Estimates from a network trained on simulations for known or invented materials (not simulated directly):

We ran ML-r2SCAN with HSE06 band edges on the Pd vacancy in PdHfGe (#216) (remark: further charges may be stable) and found that its (0/+) donor level above the valence band is 0.41 eV.